the (101̄3) Pb₃RuCoHf₃ surface [P6₃mc, #186] was studied in ML-r²SCAN, where its surface energy equals 1.12 J/m2.
Within ML-r²SCAN, the (1 1 1) GaCuY surface [P2₁3, #198] is found to have a surface energy of 1.32 J/m2.
the (1 1 0) AuAs surface [I4₁md, #109] was studied in ML-r²SCAN, where its surface energy equals 0.41 J/m2.
Within ML-r²SCAN, the (310) surface of GdAl [Pm-3m] is found to have a surface energy of 1.27 J/m2.
Within ML-r²SCAN, the (110) surface of Bi3YNb12O36 [Cm] is found to have a surface energy of 0.90 J/m2.
the (1 0 1̄) Sc₂SiTe surface [Cc, #9] was studied in ML-r2SCAN+rVV10, where its surface energy equals 0.80 J/m2.
the (2 1 1) Ni₅Ti₄C₂N₂ surface [Cm, #8] was studied in ML-r²SCAN, where its surface energy equals 2.10 J/m2.
Within ML-r2SCAN+rVV10, the (010) surface of Ge2Nb2O7 [Cmc21] is found to have a surface energy of 0.32 J/m2.
the (1 1 2) Sn₃Pd₁₂Ge surface [P4/mmm, #123] was studied in ML-r²SCAN, where its surface energy equals 1.37 J/m2.
Within ML-r²SCAN, the (1 0 1) Au₄SrSe₇ surface [Pmn2₁, #31] is found to have a surface energy of 0.26 J/m2.
the (2 1 1) HfGe₂ surface [I4/mcm, #140] was studied in ML-r2SCAN+rVV10, where its surface energy equals 1.48 J/m2.
The (21-30) surface of P3Se4 [P63/m] was studied in ML-PBEsol, where its surface energy equals 0.11 J/m2.
the (1 0 3) Sn₂Ni₉Ti surface [P4/mmm, #123] was studied in ML-r²SCAN, where its surface energy equals 2.00 J/m2.
the (1 0 1) ZrPd₃Mn₄ surface [I4/mmm, #139] was studied in ML-r²SCAN, where its surface energy equals 1.69 J/m2.
the (0001) Mo₈Al₂CoS₂₀ surface [P3̄m1, #164] was studied in ML-PBEsol, where its surface energy equals 0.14 J/m2.
The (100) surface of BaSeS2 [P-421m] was studied in ML-r2SCAN+rVV10, where its surface energy equals 0.58 J/m2.
Within ML-r²SCAN, the (1 0 2) ZrSbZn₄ surface [P4/mmm, #123] is found to have a surface energy of 0.79 J/m2.
Within ML-r²SCAN, the (0 0 1) GaIn₅ScMg₄O₅ surface [Cmcm, #63] is found to have a surface energy of 0.49 J/m2.
Within ML-r2SCAN+rVV10, the (010) surface of Zr6Zn2SbN [C2/c] is found to have a surface energy of 1.85 J/m2.
The (11-20) surface of Sn2Cu3 [P63/mmc] was studied in ML-r²SCAN, where its surface energy equals 0.91 J/m2.
the (011̄8) Ca₃BaO₄ surface [R3̄m, #166] was studied in ML-r²SCAN, where its surface energy equals 0.52 J/m2.
Within ML-LDA, the (1 0 1) Y₃Ge₆BiC surface [Cmcm, #63] is found to have a surface energy of 0.93 J/m2.
Within ML-r²SCAN, the (1 1 3) PtPd₁₅Sb₄ surface [P4/mmm, #123] is found to have a surface energy of 1.33 J/m2.
Within ML-r²SCAN, the (100) surface of MnAgHg [C2/m] is found to have a surface energy of 0.79 J/m2.